ML-r2SCAN predicts that Ca6Ni2Ag (space group Immm) has a solar absorptance αs (opaque) of 36.0 %. ML-r2SCAN gives orthorhombic HfNi2Zn (space group Cmcm) a solar absorptance αs (opaque) of 40.2 %.